Compound & Symmetry & System & Functional & Remark & Transition level ε(+/0) measured down from the CBM [eV] \\
\hline
SnPO$_{3}$F & P2$_{1}$/c & Sb incorporated on the Sn sublattice & ML-r²SCAN+rVV10 with HSE06 band edges & further charges may be stable & 1.47 \\
ordered MoSe$_{1.5}$S$_{0.5}$ & P3m1 & F incorporated on the S sublattice & ML-r²SCAN+rVV10 with HSE06 band edges & further charges may be stable & 0.74 \\
Y$_{3}$AlO$_{6}$ & R$\bar{3}$ & O self-interstitial & ML-r²SCAN with HSE06 band edges & further charges may be stable & 5.60 \\
YZnAsO & P4/nmm & F incorporated on the O sublattice & ML-HSE06 hybrid DFT & further charges may be stable & 0.01 \\
Zn$_{2}$SiGeP$_{4}$ & P2$_{1}$/c & Fe incorporated on the Zn sublattice & ML-HSE06 hybrid DFT & further charges may be stable & 1.62 \\
AlN & P6$_{3}$mc & Ti incorporated on the Al sublattice & ML-r²SCAN with HSE06 band edges & further charges may be stable & 1.82 \\
Hg$_{2}$GeO$_{4}$ & Fddd & Cu in an interstitial position & ML-HSE06 hybrid DFT & further charges may be stable & 0.05 \\
Mg3TeO6 & R-3 & Cl on O's site & ML-r²SCAN with HSE06 band edges & further charges may be stable & 1.01 \\
ordered Hf$_{0.25}$Zr$_{0.75}$O$_{2}$ & I$\bar{4}$2m & Nb incorporated on the Hf sublattice & ML-HSE06 hybrid DFT & further charges may be stable & 1.88 \\
ordered In$_{0.75}$Al$_{0.25}$N & Cm & C incorporated on the N sublattice & ML-HSE06 hybrid DFT & further charges may be stable & 0.87 \\
Cu$_{2}$InAlS$_{4}$ & I$\bar{4}$2m & Cl incorporated on the S sublattice & ML-HSE06 hybrid DFT & further charges may be stable & 0.20 \\
Si$_{3}$P$_{4}$ & P$\bar{4}$3m & H in an interstitial position & ML-r²SCAN with HSE06 band edges & further charges may be stable & 0.07 \\
Ag$_{3}$NbO$_{2}$S$_{2}$ & Cmm2 & Br incorporated on the S sublattice & ML-r²SCAN+rVV10 with HSE06 band edges & further charges may be stable & 0.65 \\
BaZn2As2 & P-3m1 & La on Ba's site & ML-r²SCAN with HSE06 band edges & further charges may be stable & 0.02 \\
CrSnF$_{7}$ & P2$_{1}$ & O incorporated on the F sublattice & ML-r²SCAN with HSE06 band edges & further charges may be stable & 4.20 \\
Sr$_{3}$Ga$_{2}$O$_{6}$ & I4/mmm & Si incorporated on the Ga sublattice & ML-HSE06 hybrid DFT & further charges may be stable & 0.00 \\
Cs$_{3}$ZnH$_{5}$ & I4/mcm & Ba incorporated on the Cs sublattice & ML-HSE06 hybrid DFT & further charges may be stable & 0.18 \\
HgS & F$\bar{4}$3m & F incorporated on the S sublattice & ML-r²SCAN+rVV10 with HSE06 band edges & further charges may be stable & 0.00 \\
ZnAlRhO$_{4}$ & Imma & Si incorporated on the Al sublattice & ML-DD-RSH-CAM & further charges may be stable & 0.69 \\
AgCuAl$_{2}$Te$_{4}$ & I$\bar{4}$ & La incorporated on the Cu sublattice & ML-HSE06 hybrid DFT & further charges may be stable & 0.64 \\
CuBSe$_{2}$ & I$\bar{4}$2d & Mg incorporated on the Cu sublattice & ML-HSE06 hybrid DFT & further charges may be stable & 0.12 \\
Mg2GeS4 & Pnma & P on Ge's site & ML-DD-RSH-CAM & further charges may be stable & 1.21 \\
Li$_{2}$ZnSnS$_{4}$ & I$\bar{4}$2m & H incorporated on the Sn sublattice & ML-HSE06 hybrid DFT & further charges may be stable & 1.03 \\
ordered Hf$_{0.875}$Zr$_{0.125}$O$_{2}$ & P1 & S incorporated on the O sublattice & ML-r²SCAN with HSE06 band edges & further charges may be stable & 4.57 \\
CuHg$_{2}$GaS$_{4}$ & I$\bar{4}$ & F incorporated on the S sublattice & ML-HSE06 hybrid DFT & further charges may be stable & 0.00 \\
ZrI2 & P21/m & interstitial H & ML-r²SCAN+rVV10 with HSE06 band edges & further charges may be stable & 0.26 \\
Ag$_{2}$AlBO$_{4}$ & P$\bar{4}$2m & H in an interstitial position & ML-r²SCAN with HSE06 band edges & further charges may be stable & 0.25 \\
Sc$_{4}$C$_{3}$ & I$\bar{4}$3d & P incorporated on the C sublattice & ML-HSE06 hybrid DFT & further charges may be stable & 0.00 \\
Bi$_{2}$(SeO$_{3}$)$_{2}$(SeO$_{4}$) & C2/c & N incorporated on the O sublattice & ML-HSE06 hybrid DFT & further charges may be stable & 3.72 \\
Lu(SeO$_{3}$)F & P2$_{1}$/m & Cl incorporated on the O sublattice & ML-r²SCAN with HSE06 band edges & further charges may be stable & 3.14 \\
double perovskite Sr$_{2}$YTaO$_{6}$ & - & W incorporated on the Ta sublattice & ML-HSE06 hybrid DFT & further charges may be stable & 1.51 \\
CdInGaO$_{4}$ & Cmcm & As incorporated on the Ga sublattice & ML-HSE06 hybrid DFT & further charges may be stable & 0.12 \\